Surrogate-model predictions

Task: estimate the ML-estimated r²SCAN+rVV10 result for a Bi(01-15)/NiF2(100) junction (remark: this method failed a lab check: work of separation).
Answer: work of separation (WoS) 0.4 J m⁻²

Task: estimate the ML-estimated r²SCAN+rVV10 result for P63/mmc Be(0001) on Imma Zn2SnO4(011) [spinel (111)] (remark: this method failed a lab check: work of separation).
Answer: work of separation (WoS) 3.1 J m⁻²

Q: What does ML-estimated r²SCAN+rVV10 give for a Sb2Te(0001)/Mg4Nb2O9(0001) junction (remark: this method failed a lab check: work of separation)?
A: The work of separation (WoS) is 0.4 J m⁻².

Task: estimate the ML-estimated r²SCAN+rVV10 result for Pm-3m RuAl(100) on Pnnm OsP2(010) (remark: this method failed a lab check: work of separation).
Answer: work of separation (WoS) 4.7 J m⁻²

Task: estimate the ML-estimated r²SCAN+rVV10 result for a Mo2N(001)/TaB(001) junction.
Answer: work of separation (WoS) 4.4 J m⁻²

Task: estimate the ML-estimated r²SCAN+rVV10 result for a CoSn(20-21)/ScB2(0001) junction.
Answer: work of separation (WoS) 3.5 J m⁻²

Q: What does ML-estimated r²SCAN+rVV10 give for Ru(0001) on PdSi(111) (MnP structure) (remark: this method has passed no lab check, and failed one on pairs that react)?
A: The interfacial cleavage energy is 3.7 J m⁻².

Task: estimate the ML-estimated r²SCAN+rVV10 result for a ScPt3(100)/ZrRu(111) junction.
Answer: work of separation (WoS) 4.3 J m⁻²